Output of a DFT surrogate for known or invented materials:

ML-r²SCAN predicts that the crystalline Re3Tl–a-HfO2 interface (remark: a learned potential made the glass; this method failed a lab check) has a WF_eff of 4.30 eV. ML-r²SCAN gives Ta3Tl on amorphous Al2O3 (remark: a learned potential made the glass; this method failed a lab check) a WF_eff of 4.02 eV.